Estimates for ideal, clean interfaces

P2_1/c La2Si2O7 (011) covered by P6_3/mmc Zr (0001) was studied in ML-r2SCAN+rVV10 (remark: this method failed a lab check: work of separation), where its W_sep equals 1.3 J/m^2.